Surrogate-model predictions

Calculations on a Tl(0001) coating on niobium monoxide-structured NbO(110) with ML-estimated r2SCAN+rVV10 (remark: this method has passed no lab check, and failed one on pairs that react) yield an interface separation energy of 1.69 J/m^2.
Calculations on Fm-3m Co(100) on P-43m Cu3TaS4(100) with ML-estimated r2SCAN+rVV10 (remark: this method failed a lab check: work of separation) yield a work of separation per unit area of 1.9 J/m^2.
With ML-estimated r2SCAN+rVV10, we obtain for the Dy(0001) [P6₃/mmc]/MgF₂(100) [P4₂/mnm] interface (remark: this method failed a lab check: work of separation) a work of separation per unit area of 0.96 J/m^2.
With ML-estimated r2SCAN+rVV10, we obtain for the Ta₂Si(101) [I4/mcm]/Ag(110) [Fm3̄m] interface a work of separation per unit area of 2.57 J/m^2.
With ML-estimated r2SCAN+rVV10, we obtain for Mg(0001) on NaTaO3(010) (orthorhombic perovskite structure) (remark: this method failed a lab check: a work of adhesion's change between two substrates) an interface separation energy of 0.65 J/m^2.
With ML-estimated r2SCAN+rVV10, we obtain for the PtSe₂(0001) [P3̄m1]/Nb₃B₂(100) [P4/mbm] interface a work of separation per unit area of 2.02 J/m^2.
With ML-estimated r2SCAN+rVV10, we obtain for the IrGe(001) [Pnma]/ZnSiO₃(110) [C2/c] interface (remark: this method failed a lab check: work of separation) a work of separation per unit area of 0.96 J/m^2.
With ML-estimated r2SCAN+rVV10, we obtain for the YCuS₂(100) [Pnma]/PbTiO₃(100) [P4mm] interface a work of separation per unit area of 1.18 J/m^2.